Machine-learning estimates, not calculations

[estimated r2SCAN+rVV10] TaS3(10-1) covered by LiPb(01-12): work of separation per unit area = 0.7 J m⁻²
[estimated r2SCAN+rVV10] cubic ZnS(100) covered by TiH2(101) (remark: this method failed a lab check: work of separation): work of separation per unit area = 1.1 J m⁻²
[estimated r2SCAN+rVV10] Ba(110) on Li-ended LiAlO2(101) (γ-LiAlO2 structure) (remark: this method failed a lab check: a work of adhesion's change between two substrates): interface separation energy = 0.6 J m⁻²
[estimated r2SCAN+rVV10] InN(11-20) covered by AlInAs2(001) [zincblende (100)]: work of separation per unit area = 1.6 J m⁻²
[estimated r2SCAN+rVV10] Pm-3m LaMg(110) on I4/mmm Cs2HgO2(110) (remark: this method failed a lab check: work of separation): work of separation per unit area = 2.4 J m⁻²
[estimated r2SCAN+rVV10] P-3m1 Ni2In3(01-11) on P63/mcm Ti5Si3(0001): work of separation per unit area = 2.8 J m⁻²
[estimated r2SCAN+rVV10] Bi2O2Se(101) covered by As(0001) (remark: this method failed a lab check: work of separation): work of separation per unit area = 0.4 J m⁻²
[estimated r2SCAN+rVV10] Mg2Sn(111) covered by WSe2(0001): work of separation per unit area = 0.4 J m⁻²
[estimated r2SCAN+rVV10] Pm-3m ScRh3(111) on P63/mmc Re(0001): work of separation per unit area = 5.5 J m⁻²
[estimated r2SCAN+rVV10] Fm-3m InTe(100) on Fm-3m LiF(100) (remark: this method failed a lab check: work of separation): work of separation per unit area = 0.2 J m⁻²
[estimated r2SCAN+rVV10] SrWO4(112) covered by Cu(110) (remark: this method failed a lab check: work of separation): work of separation per unit area = 0.8 J m⁻²
[estimated r2SCAN+rVV10] NiSb(10-10) covered by Ti4O5(101): work of separation per unit area = 2.4 J m⁻²
[estimated r2SCAN+rVV10] F-43m ThNiSn(100) on Fm-3m NaBr(100): work of separation per unit area = 0.4 J m⁻²
[estimated r2SCAN+rVV10] Fe(110) covered by CoSi(100): work of separation per unit area = 3.9 J m⁻²
[estimated r2SCAN+rVV10] Si2N2O(110) covered by ZnPdF6(01-12): work of separation per unit area = 2 J m⁻²
[estimated r2SCAN+rVV10] DyCl3(021) covered by CoSi2(110) (remark: this method failed a lab check: work of separation): work of separation per unit area = 0.4 J m⁻²
[estimated r2SCAN+rVV10] NdTe(100) covered by HoS(100): work of separation per unit area = 0.9 J m⁻²
[estimated r2SCAN+rVV10] Mo(100) covered by HoTl(110): work of separation per unit area = 3.5 J m⁻²
[estimated r2SCAN+rVV10] I4/mcm Ta2Si(112) on Fm-3m ZrB12(111): work of separation per unit area = 5.2 J m⁻²
[estimated r2SCAN+rVV10] K2PdCl6(111) covered by Co2FeAl(111) (remark: this method failed a lab check: work of separation): work of separation per unit area = 1.7 J m⁻²
[estimated r2SCAN+rVV10] ε-GaSe(0001) covered by AuSn(0001) (remark: this method failed a lab check: work of separation): work of separation per unit area = 0.4 J m⁻²
[estimated r2SCAN+rVV10] Pnma Ni2Si(001) on P42/mnm RuO2(100): work of separation per unit area = 2.9 J m⁻²
[estimated r2SCAN+rVV10] SrO(100) covered by NaN3(01-12): work of separation per unit area = 0.5 J m⁻²
[estimated r2SCAN+rVV10] GaS(0001) covered by InSb(111)A: work of separation per unit area = 0.2 J m⁻²
[estimated r2SCAN+rVV10] Sr3V2O8(01-12) covered by Hf3Te2(001) (remark: this method failed a lab check: work of separation): work of separation per unit area = 0.4 J m⁻²
[estimated r2SCAN+rVV10] I4/mmm MoSi2(001) on Pm-3m TiTc(110): work of separation per unit area = 4.7 J m⁻²
[estimated r2SCAN+rVV10] Cu3TaSe4(100) covered by Ge(100): work of separation per unit area = 0.7 J m⁻²
[estimated r2SCAN+rVV10] KAlF4(001) covered by Ti(0001) (remark: this method failed a lab check: work of separation): work of separation per unit area = 0.1 J m⁻²
[estimated r2SCAN+rVV10] Pnma YF3(010) on Fm-3m Li3Sb(100): work of separation per unit area = 0.6 J m⁻²
[estimated r2SCAN+rVV10] Cmcm CaTi2O4(010) on Pm-3m Ni3Si(110): work of separation per unit area = 2.6 J m⁻²
[estimated r2SCAN+rVV10] Cu(111) covered by Ti6Ge5(011): work of separation per unit area = 2.9 J m⁻²
[estimated r2SCAN+rVV10] RbAgO(110) covered by Au2O3(010): work of separation per unit area = 1.7 J m⁻²